These calculated values have been blurred a little, so none is exact.

Checked the approximate r²SCAN solute-vacancy binding energy (positive when binding is favorable) for diffusion of the Ga_W-Va_W complex in W (Im-3m, bcc) and got 0.43 eV.
For Ge migration by the vacancy mechanism in Mo (Im-3m, bcc, on Mo's site, paired with a vacancy of Mo), the approximate r²SCAN solute-vacancy binding energy (positive when binding is favorable) is about 0.44 eV.
Turning to diffusion of the Ta_Al-Va_Al complex in Al (Fm-3m, fcc), the approximate r²SCAN solute-vacancy binding energy (positive when binding is favorable) amounts to about 0.2 eV.
The solute-vacancy binding energy (positive when binding is favorable) obtained with approximate r²SCAN for diffusion of the Mn_Cu-Va_Cu complex in Cu (Fm-3m, fcc) is about 0.07 eV.
For vacancy-mediated vanadium diffusion on the W sublattice in W (Im-3m, bcc), the approximate r²SCAN solute-vacancy binding energy (positive when binding is favorable) is about -0.10 eV.
As for diffusion of the Mg_Al-Va_Al complex in Al (Fm-3m, fcc), the solute-vacancy binding energy (positive when binding is favorable) with approximate r²SCAN comes out at 0.00 eV.
Checked the approximate r²SCAN solute-vacancy binding energy (positive when binding is favorable) for diffusion of the Sn_Mo-Va_Mo complex in Mo (Im-3m, bcc) and got 0.75 eV.
[approximate r²SCAN] The solute-vacancy binding energy (positive when binding is favorable) for diffusion of the Ag_Ru-Va_Ru complex in Ru (P6_3/mmc, hcp) is about 0.4 eV.
The predicted solute-vacancy binding energy (positive when binding is favorable) for diffusion of the Ge_W-Va_W complex in W (Im-3m, bcc), using approximate r²SCAN, is about 0.61 eV.
The approximate r²SCAN value of the solute-vacancy binding energy (positive when binding is favorable) for diffusion of the Cr_Ti-Va_Ti complex in Ti (P6_3/mmc, hcp) is 0.1 eV.
Going by approximate r²SCAN, the solute-vacancy binding energy (positive when binding is favorable) for Cu migration by the vacancy mechanism in Ag (Fm-3m, fcc, on Ag's site, paired with a vacancy of Ag) should be about 0.06 eV.
What does approximate r²SCAN give for the solute-vacancy binding energy (positive when binding is favorable) of diffusion of the Al_Ag-Va_Ag complex in Ag (Fm-3m, fcc)? about 0.1 eV.
Next is diffusion of the Al_Ta-Va_Ta complex in Ta (Im-3m, bcc), where approximate r²SCAN puts the solute-vacancy binding energy (positive when binding is favorable) at about 0.40 eV.
When diffusion of the Au_Ag-Va_Ag complex in Ag (Fm-3m, fcc) is treated with approximate r²SCAN, the solute-vacancy binding energy (positive when binding is favorable) is 0.04 eV.
The approximate r²SCAN result for the solute-vacancy binding energy (positive when binding is favorable) of diffusion of the Ag_Cu-Va_Cu complex in Cu (Fm-3m, fcc) is 0.15 eV.
